Estimates, from a fitted model

Columns: ML-estimated band gap [eV]; ML-estimated room-temperature thermal conductivity [W/mK]; ML-estimated formation enthalpy [eV per atom]; ML-estimated dielectric constant; ML-estimated highest phonon frequency [cm-1]
CsNa2BiSe3: 1.5, 0.442, -1.0, 13.6, 209
GaSe0.75O0.25: 2.3, 5.6, -1.0, 9.6, 536
Si3BrN5: 4.9, 15.4, -0.9, 6.2, 1291
EuFeSiO5: 2.7, 4.67, -2.9, 14.3, 953
LiInSn3Se7: 1.3, 0.72, -0.58, 23.5, 289
V2FePbO7: 1.8, 1.85, -2.0, 20.8, 923
Zn0.008Cd0.192Ga2.4Ag0.4Te4: 1.1, 1.26, -0.42, 12.2, 233
RbYF4: 10.5, 2.52, -4.0, 6.8, 431